Crystal & Symmetry & System & Method & Remark & Result \\
\hline
KCuS5 & Ibam & (010) surface, from the bulk band edges & ML-r²SCAN & - & ionization energy 4.94 eV \\
Y$_2$WRu$_3$ & P$\bar{3}$m1 & (01$\bar{1}$1) facet & ML-r²SCAN & - & surface energy 1.86 J/m2 \\
ErScS$_3$ & Pnma & (101) facet, from the bulk band edges & ML-r2SCAN+rVV10 & 4f levels left out & ionization energy 6.07 eV \\
Bi3TeSe6 & P21/m & - & ML-r2SCAN+rVV10 & - & shear modulus 10.2 GPa \\